ML-r2SCAN with HSE06 band edges gives the magnesium self-interstitial (Mg$_{i}$) in orthorhombic ordered Mg$_{0.5}$Hg$_{0.5}$S (space group Pna2$_1$) (in the growth that favours it most) (remark: further charges may be stable) a formation energy (E$_F$ = E$_g$/2) of 1.1 eV.
ML-r²SCAN gives tetragonal Cd$_2$Zn$_3$V$_3$Ta$_2$S$_{10}$ (space group P$\bar{4}$2m) a formation enthalpy of -0.9 eV per atom.
ML-HSEsol gives tetragonal PdZnRb$_2$S$_4$ (space group I$\bar{4}$2m) an estimated band gap E$_g$ of 0.9 eV.
ML-HSE06 + SOC gives an In$_{0.4375}$Ga$_{0.5625}$As/InSb heterostructure, (110) orientation, at the in-plane lattice constant of GaP (remark: this method failed a lab check) an E$_v$(In$_{0.4375}$Ga$_{0.5625}$As) - E$_v$(InSb) of -1.2 eV.
ML-r2SCAN with HSE06 band edges predicts that a NbRh$_3$ contact on O-terminated diamond(110) (remark: this method failed a lab check) has a barrier height Φ$_{Bn}$ of 3.5 eV.
ML-HSE gives boron incorporated on the germanium sublattice (B$_{Ge}$) in cubic RuGe (space group P2$_1$3) (remark: further charges may be stable) an acceptor level (0/1-) above E$_v$ of 0.0 eV.
ML-r2SCAN+rVV10 predicts that orthorhombic PtPb$_8$O$_8$ (space group Fmmm) has an effective mass of electrons of 0.4 m_0.
ML-r2SCAN+D3 gives amorphous bismuth-phosphorus-tellurium-sulfur (10 at.% Bi, 29 at.% P, 19 at.% Te and 42 at.% S) (remark: a learned potential made the glass) an estimated E$_{gap}$ (excl. tail states) of 1.5 eV.
ML-r²SCAN gives rhombohedral Zr$_6$Sb$_2$Se (space group R3) a K$_0$ of 116 GPa.
ML-HSE gives monoclinic NpCr$_2$Cs$_2$S$_6$ (space group C2/c) an estimated band gap E$_g$ of 2.1 eV.
ML-r2SCAN+rVV10 with HSE06 band edges gives Al on Ge's site in GeO (space group R3m) (in the growth that favours it most) (remark: further charges may be stable) a formation energy (E$_F$ = E$_g$/2) of 2.6 eV.
ML-r2SCAN+rVV10 predicts that tetragonal ZrSiSe(001) on top of rhombohedral CdCl$_2$(0001), fit 2 (remark: this method failed a lab check) has a work per unit area to separate the interface into two free surfaces of 0.2 J/m^2.
ML-HSE gives triclinic Cu$_5$Zr$_2$Ce$_3$Ba$_5$Se$_{20}$ (space group P1) an estimated band gap E$_g$ of 0.7 eV.
ML-r²SCAN gives tetragonal NiCo$_9$V$_2$ (space group P4/mmm) a formation enthalpy of 0.0 eV per atom.
ML-r²SCAN predicts that the a-HfO$_2$–crystalline MoPt interface, interfacial oxygen 2 nm⁻² (remark: a learned potential made the glass; this method failed a lab check) has an effective workfunction Φ$_{eff}$ of 4.7 eV.
ML-r2SCAN+rVV10 gives Cs2UTe4 (space group I4/mmm) a shear modulus of 10 GPa.